| formula | functional | remark | electron barrier [eV] |
|---|---|---|---|
| GaAs (001) contacted by ScB12 | ML-r2SCAN with HSE06 band edges | this method failed a lab check | 0.41 |